xenotime-type LaPO4
functional: ML-DFT-r2SCAN
r2SCAN gap without SOC: 5.69 eV

Th3HfCaBa3N8 in P1, No. 1
functional: ML-DFT-r2SCAN
r2SCAN gap without SOC: 1.21 eV

Au2Si2Se3S in C2, No. 5
functional: ML-DFT-r2SCAN
r2SCAN gap without SOC: 1.71 eV

Ag5Cl2F3 in C2/m, No. 12
functional: ML-DFT-r2SCAN
r2SCAN gap without SOC: 0.61 eV

Rh3LiK2F12 in P2_1, No. 4
functional: ML-DFT-r2SCAN
r2SCAN gap without SOC: 1.54 eV

Ga6Mg5O14 in C2/m, No. 12
functional: ML-DFT-r2SCAN
r2SCAN gap without SOC: 3.63 eV

C17H15N3O4S in P-1, No. 2
functional: ML-DFT-r2SCAN
r2SCAN gap without SOC: 2.13 eV

NaBCl4 in P-42_1c, No. 114
functional: ML-DFT-r2SCAN
r2SCAN gap without SOC: 6.39 eV

GeS2 in Pbcm
functional: ML-DFT-r2SCAN
r2SCAN gap without SOC: 2.14 eV

C6H2O2Br4 in P2_1/c, No. 14
functional: ML-DFT-r2SCAN
r2SCAN gap without SOC: 2.95 eV

YTaP2O12Se in Cc, No. 9
functional: ML-DFT-r2SCAN
r2SCAN gap without SOC: 3.56 eV

Ra5As4P6Pb5O40 in P2, No. 3
functional: ML-DFT-r2SCAN
r2SCAN gap without SOC: 3.10 eV

TiY2O5 in P2_1/c, No. 14
functional: ML-DFT-r2SCAN
r2SCAN gap without SOC: 4.32 eV

NbKCs2O4 in Imm2, No. 44
functional: ML-DFT-r2SCAN
r2SCAN gap without SOC: 4.44 eV

CuCdCsSeS in Cmm2, No. 35
functional: ML-DFT-r2SCAN
r2SCAN gap without SOC: 1.82 eV

HgCdCaNa4Cs2Sb4 in P-1, No. 2
functional: ML-DFT-r2SCAN
r2SCAN gap without SOC: 0.92 eV

C22H24Br2N2O4 in P-1, No. 2
functional: ML-DFT-r2SCAN
r2SCAN gap without SOC: 3.07 eV

Ba2MgB2O6 in C2/m, No. 12
functional: ML-DFT-r2SCAN
r2SCAN gap without SOC: 5.20 eV

YGa3H12 in Cmmm, No. 65
functional: ML-DFT-r2SCAN
r2SCAN gap without SOC: 4.13 eV

LiLuMo2O8 in Cmm2
functional: ML-DFT-r2SCAN
r2SCAN gap without SOC: 3.45 eV

Ti2SeS3 in Pna21
functional: ML-DFT-r2SCAN
r2SCAN gap without SOC: 0.15 eV

AgCrB8Br4O4 in P-1, No. 2
functional: ML-DFT-r2SCAN
r2SCAN gap without SOC: 1.41 eV

Be2SrGe2O7 in Pmn2_1, No. 31
functional: ML-DFT-r2SCAN
r2SCAN gap without SOC: 4.91 eV

C12H11TiIN3O in P-1, No. 2
functional: ML-DFT-r2SCAN
r2SCAN gap without SOC: 1.57 eV

YAuSrSe3 in Cmcm, No. 63
functional: ML-DFT-r2SCAN
r2SCAN gap without SOC: 1.58 eV

CsTaP2O8 in P-3, No. 147
functional: ML-DFT-r2SCAN
r2SCAN gap without SOC: 4.20 eV

ZnCa2SrF8 in Pmmm, No. 47
functional: ML-DFT-r2SCAN
r2SCAN gap without SOC: 6.12 eV

SrLi4Sb2 in R-3m, No. 166
functional: ML-DFT-r2SCAN
r2SCAN gap without SOC: 1.11 eV

V4SrLi2O12 in I-4, No. 82
functional: ML-DFT-r2SCAN
r2SCAN gap without SOC: 3.45 eV

RbYSe2O8 in P-3, No. 147
functional: ML-DFT-r2SCAN
r2SCAN gap without SOC: 5.03 eV

YInP2Se8 in I-4m2, No. 119
functional: ML-DFT-r2SCAN
r2SCAN gap without SOC: 1.34 eV

C7H6F2O3Mo in P-1, No. 2
functional: ML-DFT-r2SCAN
r2SCAN gap without SOC: 2.66 eV